Surrogate-model predictions for possibly hypothetical materials (not first-principles results).

* Ba₂Pt₇Ga (No. 115): ML-r2SCAN plasma frequency 3.14 eV
* AlNi6In6 (Immm): ML-r2SCAN plasma frequency 4.06 eV
* Ni₃Pt₅ (No. 65): ML-r2SCAN plasma frequency 5.65 eV
* Hf8VSr2 (Immm): ML-r2SCAN plasma frequency 2.18 eV
* Ag₄Au₃Zn (No. 71): ML-r2SCAN plasma frequency 7.71 eV
* Gd3YIn4Pt4Rh4 (F-43m): ML-r²SCAN+rVV10 plasma frequency 3.42 eV
* Sc₂NbGa₅B₂ (No. 127): ML-r2SCAN plasma frequency 3.01 eV
* Ta₄Si₂Sb₃Ru₁₀Pt₇ (No. 160): ML-r2SCAN plasma frequency 1.96 eV
* Ba₆AsRe₂Cl₃ (No. 12): ML-r²SCAN+rVV10 plasma frequency 1.06 eV
* Co₅Au₃ (No. 65): ML-r2SCAN plasma frequency 5.85 eV
* Y₄Co₃Ga₁₆ (No. 123): ML-r2SCAN plasma frequency 2.75 eV
* Ce₂CoSn₃Ge₈Te₉ (No. 156): ML-r2SCAN plasma frequency 0.81 eV